Surrogate-model predictions

[ML-estimated r²SCAN+rVV10] hexagonal Nb3Se4(10-10)/trigonal TiTe2(0001) interface: work of separation = 0.92 J/m²
[ML-estimated r²SCAN+rVV10] CuZn(110) on top of CaO(110) (remark: this method failed a lab check: a work of adhesion's change between two substrates): work of separation = 1.41 J/m²
[ML-estimated r²SCAN+rVV10] I4/mmm La2BiO2(101) on C2/m TaAs2(10-1): work of separation = 1.05 J/m²
[ML-estimated r²SCAN+rVV10] hexagonal NbSi2(10-11)/B2 NdHg(100) interface: work of separation = 3.13 J/m²
[ML-estimated r²SCAN+rVV10] I4/mcm Fe2B(001) on I-4 ZnIn2Se4(001) (remark: this method failed a lab check: work of separation): work of separation = 2.32 J/m²
[ML-estimated r²SCAN+rVV10] cubic GaP(111)B/orthorhombic YCuS2(001) interface: work of separation = 0.71 J/m²
[ML-estimated r²SCAN+rVV10] cubic NaCl(100)/tetragonal CuInSe2(101) interface: work of separation = 0.19 J/m²
[ML-estimated r²SCAN+rVV10] Cu3Au-type VIr3(111)/tetragonal InPS4(100) interface (remark: this method failed a lab check: work of separation): work of separation = 2.07 J/m²
[ML-estimated r²SCAN+rVV10] orthorhombic TiGe2(111)/marcasite-type NiSb2(110) interface: work of separation = 1.97 J/m²
[ML-estimated r²SCAN+rVV10] TiAl(101) on top of Sr-ended SrHfO3(101) (remark: this method failed a lab check: a work of adhesion's change between two substrates): work of separation = 1.1 J/m²
[ML-estimated r²SCAN+rVV10] cubic TmAu(110)/cubic CdS(110) interface (remark: this method failed a lab check: work of separation): work of separation = 1.62 J/m²
[ML-estimated r²SCAN+rVV10] TaN(10-11) (P-6m2)/orthorhombic PtSi(101) interface: work of separation = 3.68 J/m²